Estimates for ideal, clean interfaces

crystal; functional; remark; ideal work of separation [J/m²]
Ce(001) on RuB2(110) (ruthenium diboride structure); estimated r2SCAN+rVV10; this method has passed no lab check, and failed one on pairs that react; 3.96
InGaO₃(0001)/trigonal La₂O₃(01-11) interface; estimated r2SCAN+rVV10; -; 1.18
Ru(0001) on MnP-structured NiSi(111); estimated r2SCAN+rVV10; this method has passed no lab check, and failed one on pairs that react; 4.68
LaSeF(10-14)/BaSnO₃(100) interface; estimated r2SCAN+rVV10; -; 1.31
ScTe(10-13)/Pt(110) interface; estimated r2SCAN+rVV10; -; 4.22
NaHoS₂(10-14)/PrScO₃(001) interface; estimated r2SCAN+rVV10; -; 1.12
SnSe(100) (Pnma)/FeSi(110) interface; estimated r2SCAN+rVV10; -; 1.19
Ag₂F(10-10)/LaGa₂(10-11) interface; estimated r2SCAN+rVV10; -; 2.52
Ga(010) on ZrN(110) (rock salt structure); estimated r2SCAN+rVV10; this method has passed no lab check, and failed one on pairs that react; 2.43
Mo₃Ge(110)/ZnSe(110) interface; estimated r2SCAN+rVV10; this method failed a lab check: work of separation; 2.16
I4/mmm Gd2BiO2(001) on Cmmm CdUO4(010); estimated r2SCAN+rVV10; this method failed a lab check: work of separation; 2.7
CuZn(110) on fluorite-structured SrF₂(110); estimated r2SCAN+rVV10; this method failed a lab check: a work of adhesion's change between two substrates; 0.4